Surrogate-model predictions for possibly hypothetical materials (not first-principles results).

Task: estimate the ML-r²SCAN shifted to the HSE06 gap result for Nb2Ag2MoWO12 (Cm, no. 8).
Answer: onset of direct absorption at 10 per μm 3.79 eV

Task: estimate the ML-r²SCAN+rVV10 shifted to the HSE06 gap result for C11H11FN2O4 (P21, no. 4).
Answer: onset of direct absorption at 10 per μm 4.25 eV